Surrogate-model predictions

[surrogate HSE06] baddeleyite-type hafnium oxide, Fe_Hf–Fe_Hf (remark: shallow levels aren't counted): (2−/3−) CTL above the VBM = 3.69 eV
[ML-HSE06] wurtzite AlN (P63mc), P on Al's site next to Zn on Al's site (remark: shallow levels aren't counted): (+/−) CTL above the VBM = 4.41 eV
[ML-predicted HSE06] α-quartz silica, Ge_Si–Y_Si (remark: shallow levels aren't counted): (+/0) CTL above the VBM = 0.97 eV